Estimates, from a fitted model

# ML-estimated melting point T_m [K]; ML-estimated enthalpy of formation [eV per atom]; ML-estimated Debye temperature Θ_D [K]; ML-estimated total thermal conductivity [W m⁻¹ K⁻¹]
Hf57Re13 intermetallic: 2296 -0.22 231 18.6
MnGaFe intermetallic: 1289 -0.17 374 8.9
In9Ag26Os8 intermetallic: 1154 0.17 207 14.1
TaAg3O4: 1237 -1.4 195 1.33
SeO: 496 -0.55 189 3.74
Er26Gd8In9 intermetallic: 1507 -0.38 183 7.4
EuBr3: 879 -2.0 149 1.14
thallium selenide Tl2Se3: 645 -0.23 125 0.54